Approximate values from a learned model for known or invented materials (not simulated directly):

We ran ML-DFT (r2SCAN) on NiSn4Ga7 [P-1] and found that its E_form is 0.04 eV per atom.